Surrogate-model predictions

crystal, theory, remark, work of separation [J/m²]
tin selenide (010) [Cmcm] on zinc gallate (100), ML-r²SCAN+rVV10, -, 0.89
Fm-3m CoSi2(110) on I-42m Cu2CdSnS4(001), ML-r²SCAN+rVV10, this method failed a lab check: work of separation, 0.9
V3Sn(111) on lanthanum tristannide (111), ML-r²SCAN+rVV10, -, 2.77
iridium(111) on Pt3Ge(112), ML-r²SCAN+rVV10, -, 3.81